Learned estimates of DFT results for real and hypothetical materials

ML-DFT (r2SCAN) run on tetragonal CuMg2Sc (space group I4/mmm) finished: elastic tensor component C13 = 46 GPa
ML-DFT (r2SCAN) run on hexagonal MgSb (space group P63/mmc) finished: elastic tensor component C13 = 28 GPa
ML-DFT (r2SCAN) run on Ca2Pt2SeSn3 (space group Cm) finished: elastic tensor component C13 = 48 GPa
ML-DFT (r2SCAN) run on Ba2NiC6O6N6 (space group R-3) finished: elastic tensor component C13 = 26 GPa